Neural-network predictions for materials that may not exist

Calculations on the (001) surface of Sm2O2(O2) [C2/m] with ML-r2SCAN meta-GGA yield a surface formation energy of 0.95 J m⁻². Calculations on 1L α-In2Se3 (tetrahedral In down) supported on TaN(110) with ML-r2SCAN+rVV10 with HSE06 band edges (remark: this method failed a lab check) yield an n-SBH of 0.47 eV. Calculations on TlCrB2O6 [R-3, no. 148] with ML-r2SCAN+U yield a hole mass of 3.4 mₑ. Calculations on ScTi5In6 [Immm] with ML-r2SCAN meta-GGA yield a predicted E_g of 0.00 eV. With ML-r2SCAN meta-GGA, we obtain for Bi3Lu5O [I4/mcm, no. 140] a bulk resistivity at room temperature of 102 uOhm cm. With ML-HSE06+SOC, we obtain for the interface of ZnTe with In0.625Ga0.375As0.875P0.125, pseudomorphic on In0.25Al0.75Sb(001) (remark: this method failed a lab check) a valence-band offset (ZnTe minus In0.625Ga0.375As0.875P0.125) of -0.24 eV. With ML-HSE06 hybrid DFT, we obtain for antisite N on the In sublattice in ordered In0.125Al0.875N [Cm, no. 8] (remark: further charges may be stable) a (+/0) CTL above the VBM of 2.28 eV. Calculations on rubidium perrhenate (RbReO4) [I4_1/a, no. 88] with ML-r2SCAN meta-GGA yield a hole mass of 10.7 mₑ. With ML-r2SCAN meta-GGA, we obtain for ZrO2 covered by largely disordered Hf3Ni (remark: a learned potential made the glass) an unrelaxed work of separation of 4.64 J m⁻². Calculations on a CsRb3MgSbAt4Au(10-2) slab [P2_1/m, no. 11] with ML-r2SCAN+rVV10 yield a surface formation energy of 0.21 J m⁻². With ML-r2SCAN meta-GGA, we obtain for Sn2K2O3 [I2_13, no. 199] (remark: without LO-TO splitting) a highest optical phonon frequency at Γ of 652 cm⁻¹. Calculations on Pm-3m TbZn(110) on Fd-3m Si(110) with ML-r2SCAN+rVV10 (remark: this method failed a lab check) yield a W_sep of 2.88 J m⁻². With ML-r2SCAN meta-GGA, we obtain for amorphous SiO2/HfO2 with an oxide layer of 50% Ce and 50% Te (remark: a learned potential made the glass; this method failed a lab check; the HfO2 is largely crystalline) a shift in threshold voltage of -0.630 V. Calculations on InCuGe2P4 [P-1, no. 2] with ML-r2SCAN+rVV10 yield an elastic shear modulus of 48.7 GPa. Calculations on tetragonal Hf2Si(001) on cubic Cu3TaSe4(110) with ML-r2SCAN+rVV10 (remark: this method failed a lab check) yield a W_sep of 2.43 J m⁻². Calculations on HfPd6Ru2Rh3 [Imm2] with ML-r2SCAN meta-GGA yield a formation enthalpy of -0.16 eV per atom. With ML-HSE06 hybrid DFT, we obtain for TaSbSe4 [C2/c, no. 15] a predicted E_g of 0.47 eV. Calculations on a Co2NdGe2(103) slab [I4/mmm, no. 139] with ML-r2SCAN meta-GGA yield a surface formation energy of 1.24 J m⁻². Calculations on cubic Ni(110)/Hg2ZnN2(001) (I4/mmm), coincidence cell 3 with ML-r2SCAN+rVV10 with HSE06 band edges (remark: this method failed a lab check) yield an n-SBH of 0.05 eV. Calculations on Nb3Sr4O10 [I-43m, no. 217] with ML-r2SCAN meta-GGA yield a bulk resistivity at room temperature of 23.5 uOhm cm. Calculations on amorphous Si0.323N0.677:H (35 at.% H, density 1.970 g/cm³) with ML-r2SCAN+rVV10 (remark: a learned potential made the glass) yield a formation energy per atom of -0.70 eV per atom. With ML-r2SCAN meta-GGA, we obtain for Co4Mn3Al [I4/mmm, no. 139] a formation enthalpy of -0.24 eV per atom. With ML-r2SCAN+rVV10, we obtain for AgZnSI [P3m1] an electron effective mass of 0.194 mₑ. With an ML model of a dielectric-dependent hybrid+SOC, we obtain for the interface of β-(Al0.375Ga0.625)2O3 with β-Al0.25In0.25Ga1.5O3, pseudomorphic on β-Al0.25In0.25Ga1.5O3(−201) (remark: this method failed a lab check) a valence-band offset (β-Al0.75Ga1.25O3 minus β-Al0.25In0.25Ga1.5O3) of -0.16 eV.